Output of a DFT surrogate for possibly hypothetical materials (not first-principles results).

When the point defect Li_{P} in CsNa2P11 (space group R32, #155) (in the growth regime where the defect forms most readily) is calculated with ML-r²SCAN with HSE06 band edges (remark: further charges may be stable), the defect formation energy at mid-gap is 1.79 eV.

We ran ML-r²SCAN with HSE06 band edges on a magnesium-on-samarium substitution in rhombohedral SmOF (in the growth that favours it most) (remark: further charges may be stable) and found that its defect formation energy at mid-gap is 0.80 eV.

We ran ML-r²SCAN with HSE06 band edges on Zn vacancy in CaZn2P2 (space group P-3m1) (in the growth that favours it most) (remark: further charges may be stable) and found that its defect formation energy at mid-gap is 0.35 eV.

When S on O's site in CaP2O6 (space group Cc) (in the growth that favours it most) is calculated with ML-r²SCAN with HSE06 band edges (remark: further charges may be stable), the defect formation energy at mid-gap is 0.88 eV.

We ran ML-r²SCAN with HSE06 band edges on the point defect V_{O} in GaTaO4 (space group P21212, #18) (in the growth regime where the defect forms most readily) (remark: further charges may be stable) and found that its defect formation energy at mid-gap is -0.01 eV.

When interstitial Pt in PtS2 (space group R-3m) (in the growth that favours it most) is calculated with ML-r²SCAN+rVV10 with HSE06 band edges (remark: further charges may be stable), the defect formation energy at mid-gap is 1.85 eV.

When the point defect K_{Ra} in Ra2Mg(BO3)2 (space group R-3m, #166) (in the growth regime where the defect forms most readily) is calculated with ML-r²SCAN with HSE06 band edges (remark: further charges may be stable), the defect formation energy at mid-gap is -1.23 eV.

We ran ML-r²SCAN with HSE06 band edges on the point defect Cl_{O} in BaZnO2 (space group P3121, #152) (in the growth regime where the defect forms most readily) (remark: further charges may be stable) and found that its defect formation energy at mid-gap is 1.06 eV.

When the point defect Ni_{i} in SnNbO4 (space group Cm, #8) is calculated with an ML model of the study of a defect (r²SCAN, against HSE06's band edges) (remark: further charges may be stable), the defect formation energy at mid-gap under the most favorable growth conditions is 0.94 eV.

We ran ML-r²SCAN with HSE06 band edges on the point defect Li_{Hg} in Mg2HgZnS4 (space group I-42m, #121) (in the growth regime where the defect forms most readily) (remark: further charges may be stable) and found that its defect formation energy at mid-gap is 0.30 eV.

We ran ML-r²SCAN with HSE06 band edges on the point defect V_{F} in CsZnF3 (space group P63/mmc, #194) (in the growth regime where the defect forms most readily) (remark: further charges may be stable) and found that its defect formation energy at mid-gap is -0.02 eV.

When the point defect Fe_{Zn} in ordered Mg0.25Zn0.75Se (space group P-43m, #215) (in the growth regime where the defect forms most readily) is calculated with ML-r²SCAN with HSE06 band edges (remark: further charges may be stable), the defect formation energy at mid-gap is 0.27 eV.